# Surrogate-model predictions for possibly hypothetical materials

compound & space group & case & theory & remark & result \\
\hline
ScCu on InAlAs2(110) & - & - & ML-r2SCAN & - & interface energy -0.82 J/m² \\
HfLaSn2 & R-3m, #166 & - & ML-r2SCAN & - & plasma frequency 3.24 eV \\
Ag2HgOS3Zr & Cm, #8 & (0 1 0) face & ML-RPBE & - & adsorption energy of H by RPBE 0.36 eV \\
F16TiY4 & P-1, #2 & - & ML-HSE06 & - & estimated band gap 6.19 eV \\
GeNa3Sb3Te7 & R3, #146 & - & ML-r2SCAN & - & formation energy -0.44 eV/atom \\
cesium tetrabromozincate & Pnma, #62 & (1 0 1) face, from the bulk band edges & ML-r²SCAN+U+rVV10 & - & ionization potential 6.66 eV \\
CrRu5V2 & Pbam, #55 & - & ML-r2SCAN & - & formation energy -0.17 eV/atom \\
Ca15Cl15P3Sb2 & Cmc21, #36 & - & ML-r²SCAN+rVV10 & - & hole mass 1.35 m_e \\
AlBiMnSc2 & Cmcm, #63 & - & ML-r²SCAN+rVV10 & - & bulk modulus 70 GPa \\
FeNi3(111) [Pm-3m] on K3P(10-11) [P63/mmc] & - & - & ML-r²SCAN+rVV10 & this method failed a lab check & work of separation 1.12 J/m² \\
Sr4P2O(110) [I4/mmm] covered by RbI(100) [Fm-3m] & - & - & ML-r²SCAN+rVV10 with HSE06 band edges & - & valence offset (film less substrate) -2.96 eV \\
holmium oxysulfide & P-3m1, #164 & neutral holmium vacancy defect, Ho-rich regime & ML-r2SCAN & - & formation energy 12.39 eV \\
Sc4SiN5 & Immm & Si and Sc on each other's sites, charge: 0 & ML-r2SCAN & - & energy to exchange two nearby atoms 1.42 eV \\
Mn12Ni6Te5Se10S3 & Pm & - & ML-r²SCAN+rVV10 & - & estimated band gap 0.00 eV \\
Ca3Cr2O10Sr3 & P-421c, #114 & (0 0 1) face & ML-RPBE & - & adsorption energy of H by RPBE -0.36 eV \\
C4InV4 & I4/m, #87 & - & ML-r2SCAN & - & estimated band gap 0.00 eV \\